Sn3H10I3NO3Sr (P-1) was studied in ML-r2SCAN+rVV10, where its CBM effective mass equals 0.7 m_0.

hexagonal GaS(0001) on top of tetragonal Cu2CdSiTe4(001), fit 2 was studied in ML-r2SCAN+rVV10 with HSE06 band edges, where its Ev(film) - Ev(substrate) equals -1.6 eV.

Within ML-r²SCAN, Ba3InZnGe2 (Imm2) is found to have a room-temperature resistivity of 134 μΩ·cm.

SrCaLaAlS4 (P-3) was studied in ML-r²SCAN, where its compression modulus equals 55 GPa.

Within ML-r²SCAN, cobalt dissolved at low concentration in Ti (P63/mmc) is found to have a solution enthalpy referenced to the pure solute element of 0.6 eV.

H(i) in MgIn2O4 (Fd-3m) was studied in an ML model of the study of a defect (r2SCAN, against HSE06's band edges) (remark: further charges may be stable), where its E_form (mid-gap Fermi level, growth conditions favoring the defect) equals 0.2 eV.

ordered MgTe0.5S0.5 (P-4m2) was studied in ML-r²SCAN (remark: without LO-TO splitting), where its highest phonon wavenumber at q = 0 (without LO–TO splitting) equals 323 cm-1.

The (11-20) surface of Y6Ni2N (P-62m) was studied in ML-BEEF-vdW, on RPBE's structures, where its H adsorption energy (BEEF-vdW) equals -1.0 eV.

amorphous Sb73Al27 oxide was studied in ML-r²SCAN (remark: a learned potential made the glass), where its estimated bandgap energy with band tails included equals 2.6 eV.

Rb6Te2Mo4O21 (P-1) was studied in ML-r²SCAN, where its formation energy per atom equals -2.0 eV atom⁻¹.

Within ML-r2SCAN+rVV10, Na(110) deposited on MoN-terminated MoN(11−20) (δ-MoN type) (remark: this method failed a lab check) is found to have an interface separation energy of 1.4 J/m^2.

an orthorhombic ZrSi(111)/orthorhombic InVO4(112) stack was studied in ML-r2SCAN+rVV10 (remark: this method failed a lab check), where its work of separation per unit area equals 1.8 J/m^2.

Within ML-r²SCAN, Sc4CoB6 (Cmmm) is found to have a formation energy per atom of -0.7 eV atom⁻¹.

ScCO2N (P1) was studied in ML-r²SCAN, where its shear modulus equals 50 GPa.

Pb in Ag at 450 K was studied in ML-r²SCAN, where its Gibbs free energy of grain boundary segregation equals -0.3 eV.

Sr2GaTaS6 (I4/m) was studied in ML-r²SCAN, where its low-frequency dielectric constant equals 57.

Within ML-r²SCAN, amorphous Cu9Si73N18 (ρ = 2.589 g/cm³) (remark: a learned potential made the glass) is found to have a static dielectric constant of 17.

Mo(110) deposited on LaGaO3(100) (orthorhombic perovskite type) was studied in ML-r2SCAN+rVV10 with HSE06 band edges, where its ΦBn equals 1.5 eV.

Within ML-r²SCAN, the (101) surface of FePt4 (I4/m) is found to have a γ_surf of 2.0 J/m^2.

RbFe(MoO4)F (C2/c) was studied in ML-HSE06, where its estimated energy gap equals 2.7 eV.

NaK2AgBr4 (P3m1) was studied in ML-r2SCAN+rVV10, where its formation energy per atom equals -1.5 eV atom⁻¹.

Within ML-HSE06, the (100) surface of Ba3Sc2P4 (Pnma) (from the bulk band edges) is found to have an ionisation energy of 3.3 eV.

ZnB2Se4 (Pc) was studied in ML-r2SCAN+rVV10, where its formation energy per atom equals -0.3 eV atom⁻¹.

The (01-18) surface of Co2MnN3 (R3m) was studied in ML-LDA, where its γ_surf equals 1.7 J/m^2.